Estimated by a model fitted to DFT

At the ML-predicted r2SCAN+rVV10 level, Pb(100)/Ta₃Al₂C(100) shows a work of separation of 2.2 J/m². According to ML-predicted r2SCAN+rVV10, the interface between Na(110) and MgTiO₃(0001) (remark: this method failed a lab check: a work of adhesion's change between two substrates) has a work of separation of 1.02 J/m². At the ML-predicted r2SCAN+rVV10 level, Pm-3n V3Sb(111) on R-3m Ba2NF(0001) (remark: this method failed a lab check: work of separation) shows a work of separation of 1.36 J/m². According to ML-predicted r2SCAN+rVV10, Pb(100)/TiAl₃(101) has a work of separation of 1.81 J/m². At the ML-predicted r2SCAN+rVV10 level, PaIr₃(110)/SrSnO₃(001) (remark: this method failed a lab check: work of separation) shows a work of separation of 2.92 J/m². According to ML-predicted r2SCAN+rVV10, tetragonal MoO₂(101)/Y₃Ge₄(001) has a work of separation of 2.28 J/m². At the ML-predicted r2SCAN+rVV10 level, the interface between Re(0001) and LaB₆(111) (remark: this method has passed no lab check, and failed one on pairs that react) shows a work of separation of 3.1 J/m². At the ML-predicted r2SCAN+rVV10 level, LiB₃O₅(100)/MgTe₂(110) shows a work of separation of 0.66 J/m². At the ML-predicted r2SCAN+rVV10 level, Li₃TaO₄(001)/VFeSb(100) shows a work of separation of 1.22 J/m². At the ML-predicted r2SCAN+rVV10 level, Ni₃Sn₄(001)/PtGeSe(010) (remark: this method failed a lab check: work of separation) shows a work of separation of 1.35 J/m². At the ML-predicted r2SCAN+rVV10 level, ZrH₂(112)/Ti₂O(10-10) shows a work of separation of 2.88 J/m². At the ML-predicted r2SCAN+rVV10 level, LaPd₃(110)/rhombohedral MoS₂(0001) (remark: this method failed a lab check: work of separation) shows a work of separation of 1.31 J/m².